Estimated by a model fitted to DFT

According to surrogate DFT-HSE06, an interstitial nickel atom adjacent to an interstitial chromium atom in 4H-silicon carbide has an association energy (positive if bound) for neutral defects of 1.06 eV.

According to ML-estimated DFT-HSE06, nitrogen on the oxygen site adjacent to calcium on the aluminum site in theta-alumina has an association energy (positive if bound) for Ca_Al (q = -1) + N_O (q = 0) -> (Ca_Al–N_O) (q = -1) of -0.04 eV.